Surrogate-model predictions

Compound; Method; Remark; Work of separation [J/m²]
VTc(111) [Pm-3m] on SiO2(100) [P4_32_12]; ML-estimated r²SCAN+rVV10; this method failed a lab check: work of separation; 3.34
Mo3B2(201) [P4/mbm] on NbAs(101) [I4_1md]; ML-estimated r²SCAN+rVV10; -; 3.59